Properties predicted by machine learning for known or invented materials (not simulated directly):

## C<sub>8</sub>H<sub>7</sub>N<sub>3</sub>O<sub>3</sub>S [P-1]
ML-HSE results
estimated band gap: 3.25 eV